Estimated by a model fitted to DFT

Task: estimate the ML-HSE06 hybrid DFT result for hafnium-site sodium adjacent to a nitrogen interstitial (Na_Hf–N_i) in baddeleyite-type HfO2 (remark: shallow levels aren't counted).
Answer: transition level above valence band (+2/0) 1.04 eV